ML-r2SCAN+rVV10 gives P-3m1 PdTe2(0001) on P6/mmm YSi2(10-11) (remark: this method failed a lab check) a work of separation W$_{sep}$ of 0.93 J m⁻².